Machine-learning estimates, not calculations

film of tetragonal Gd2BiO2(101) on cubic Nb(100) | ML-predicted r2SCAN+rVV10 | work of separation (WoS): 2.7 J m⁻²
Fm-3m Rh2P(111) on P63/mmc Ti3Al(0001) | ML-predicted r2SCAN+rVV10 | work of separation (WoS): 4 J m⁻²
film of trigonal Sb2Te(0001) on rhombohedral Y2C(10-14) | ML-predicted r2SCAN+rVV10 | work of separation (WoS): 2 J m⁻²
film of cubic PtIn2(110) on cubic Fe(110) | ML-predicted r2SCAN+rVV10 | work of separation (WoS): 2.9 J m⁻²
film of hexagonal Hf5Al3N(10-10) on hexagonal Zr5Si3(10-10) | ML-predicted r2SCAN+rVV10 | work of separation (WoS): 4.2 J m⁻²
film of hexagonal YCo5(10-10) on tetragonal TiAl3(101) | ML-predicted r2SCAN+rVV10 | work of separation (WoS): 4.6 J m⁻²
film of tetragonal NbIr(110) on orthorhombic Ba3P4(010) | ML-predicted r2SCAN+rVV10 (remark: this method failed a lab check: work of separation) | work of separation (WoS): 2.3 J m⁻²
film of monoclinic Ni3Sn4(100) on hexagonal MoP(10-11) | ML-predicted r2SCAN+rVV10 | work of separation (WoS): 3 J m⁻²
film of cubic Rh(100) on tetragonal TiAlN2(001) [rock salt (100)] | ML-predicted r2SCAN+rVV10 | work of separation (WoS): 3.9 J m⁻²
film of orthorhombic NiSb2(110) on tetragonal AgLaOS(102) | ML-predicted r2SCAN+rVV10 (remark: this method failed a lab check: work of separation) | work of separation (WoS): 1.1 J m⁻²
film of hexagonal YGa2(11-20) on cubic BaZrO3(100) | ML-predicted r2SCAN+rVV10 (remark: this method failed a lab check: work of separation) | work of separation (WoS): 1.4 J m⁻²
film of rhombohedral GaGeTe(0001) on trigonal SrZn2P2(0001) | ML-predicted r2SCAN+rVV10 | work of separation (WoS): 0.5 J m⁻²